Machine-learning estimates, not calculations

- GaN, gallium-on-nitrogen antisite defect paired with a chlorine substitutional on nitrogen: ML-estimated hybrid DFT (HSE06) (remark: shallow levels aren't counted) (4+/3+) transition level above the valence band 0.43 eV